# Predictions of a model fitted to DFT for materials that may not exist (not calculations)

At the ML-DFT-r2SCAN level, Hf4Bi3Te (space group Pmmn) shows a cohesive energy per atom of 4.7 eV per atom.